Formula	Space group	Theory	Result
Mn₃TiO₈	R-3m	ML-r²SCAN+U+rVV10 shifted to the HSE06 gap	predicted onset above band gap 0.20 eV
ZnSe(110) (F-43m)/CuGaS₂(110) (I-42d) junction	-	ML-r²SCAN+rVV10	interface dipole -0.2 eV